Estimates for ideal, clean interfaces

With ML-predicted r2SCAN+rVV10, we obtain for cubic LaSn3 (110) on a CsCl-type ErMg (110) substrate a work of separation of 2.1 J/m².

Calculations on tetragonal Ta2Ni (110) on a hexagonal Sm (0001) substrate with ML-predicted r2SCAN+rVV10 yield a work of separation of 3.6 J/m².

Calculations on cubic Pd3Sn (110) on a ReO3-type UO3 (110) substrate with ML-predicted r2SCAN+rVV10 (remark: this method failed a lab check: work of separation) yield a work of separation of 1.1 J/m².

With ML-predicted r2SCAN+rVV10, we obtain for cubic BaNbO3 (110) on a ReO3-type UO3 (100) substrate (remark: this method failed a lab check: work of separation) a work of separation of 2.4 J/m².

With ML-predicted r2SCAN+rVV10, we obtain for F-43m GaN(100) on R-3m RbLaS2(10-14) a work of separation of 2.1 J/m².

Calculations on Sr (111) deposited on Al-terminated Ti3AlC2 (0001) with ML-predicted r2SCAN+rVV10 (remark: this method has passed no lab check, and failed one on pairs that react) yield a work of separation of 1.6 J/m².

Calculations on face-centered cubic Pt (100) on a TiSi2 (001) [Fddd] substrate with ML-predicted r2SCAN+rVV10 yield a work of separation of 5.1 J/m².

Calculations on Pm-3m MgAg(100) on I41/amd WB(001) with ML-predicted r2SCAN+rVV10 yield a work of separation of 2.5 J/m².

Calculations on Li (110) deposited on NaF (001) with ML-predicted r2SCAN+rVV10 (remark: this method failed a lab check: a work of adhesion's change between two substrates) yield a work of separation of 0.5 J/m².

With ML-predicted r2SCAN+rVV10, we obtain for hexagonal TiSe (10-10) on a β-CdUO4 (010) substrate (remark: this method failed a lab check: work of separation) a work of separation of 1.5 J/m².

With ML-predicted r2SCAN+rVV10, we obtain for Fd-3m LuIr2(111) on R-3c LaAlO3(0001) (remark: this method failed a lab check: work of separation) a work of separation of 1.9 J/m².

Calculations on Cmcm HfSi2(010) on Pnnm PtGe2(010) with ML-predicted r2SCAN+rVV10 yield a work of separation of 2.7 J/m².